Formula	Space group	Method	m_h* (DOS) [mₑ]
Rb4Be3O5	Amm2	ML-r2SCAN	11
TlPbVF6	P-1	ML-r2SCAN+U+rVV10	13
CsHfO2F	P4/mmm	ML-r2SCAN+rVV10	3.1
Ag2SnTe3	Fdd2	ML-r2SCAN+rVV10	0.8
AgHoSe2	P-4m2	ML-r2SCAN+rVV10	1.0
Ca3Sr4F2	Pmn21	ML-r2SCAN+U	2.9
Rb3NaAg2H6	P-3m1	ML-r2SCAN	3.7
KYbAs2O7	P21/c	ML-r2SCAN	12